crystal  symmetry  case  functional  ionization energy [eV]
(0001) B22P4S3 surface  R-3m  from the bulk band edges  ML-DFT (r2SCAN)  6.47